Machine-learning estimates, not calculations

| Compound | Space group | Case | Functional | Remark | Result |
|---|---|---|---|---|---|
| 4H-SiC | P63mc | complex of a nickel atom at an interstitial site and an extra, interstitial oxygen atom | ML-predicted HSE06 | - | binding energy of the 0 complex 1.17 eV |
| β-Ga2O3 | - | extra O atom between lattice sites with the Ag-on-Ga substitution as its nearest neighbour | ML-predicted HSE06 | shallow levels aren't counted | ε(-2/-4) measured down from the conduction band edge 0.31 eV |
| bulk hexagonal BN | - | As_N substitutional defect and a single Cl interstitial on neighbouring sites | estimated HSE06 | shallow levels aren't counted | E(0/-1) − E_VBM 3.58 eV |
| Y2O3 | Ia-3 | -1 state of B_i, bixbyite | ML-r2SCAN | - | migration energy 1.78 eV |
| HfO2 | - | Sc_i, q = +1, monoclinic | ML-estimated HSE06 | - | migration barrier 2.47 eV |
| Hf0.5Zr0.5O2 in hafnia's polar orthorhombic form, with Hf and Zr in alternate (001) planes | - | first-neighbour pair formed by interstitial Cr and Ga occupying one Hf site | ML-estimated HSE06 | shallow levels aren't counted | ε(-1/-2) − E_V 4.93 eV |
| zinc-blende GaP | - | Sn on Ga's site next to a vacancy of Ga | ML-HSE06 | - | binding energy for all-neutral constituents 2.26 eV |
| wurtzite AlN | - | Ga on N's site next to a vacancy of N | ML-predicted HSE06 | shallow levels aren't counted | +1/0 level, VBM-referenced 3.12 eV |
| diamond cubic Si | Fd-3m | Pd on the Si site next to a F atom at an interstitial site | ML-HSE06 | - | binding energy (positive if they attract) (Fermi level at mid-gap) 0.81 eV |
| ZnO | - | He_i [+2], wurtzite | ML-r2SCAN | - | activation energy for migration 1.05 eV |
| rhombohedral LaAlO3 | - | substitutional Sc on the Al site with W occupying one Al site as its nearest neighbour | estimated HSE06 | - | binding energy associated with Sc_Al(0) + W_Al(+1) → Sc_Al–W_Al(+1) 0.11 eV |
| TaN | P-6m2 | bromine migration by the vacancy mechanism, WC-type, on N's site, paired with a vacancy of N | ML-estimated r2SCAN | - | rate-limiting migration barrier 4.88 eV |